{"formula": "β-Lu0.5In0.25Ga1.25O3/β-Al0.75In0.5Ga0.75O3 heterojunction, strained to β-Al1.25In0.25Ga0.5O3 (001)", "xc": "an ML model of a dielectric-dependent hybrid+SOC", "remark": "this method failed a lab check", "electron barrier from the first layer into the second [eV]": -0.17}